Machine-learning estimates, not calculations

Crystal & Functional & Work of separation W$_{sep}$ [J/m^2] \\
\hline
P-3m1 Pd3P2S8(0001) on P-3m1 SnSe2(0001) & ML-predicted r2SCAN+rVV10 & 0.13 \\
Pm-3m YPt3(110) on Pm-3m TbZn(110) & ML-predicted r2SCAN+rVV10 & 4.2 \\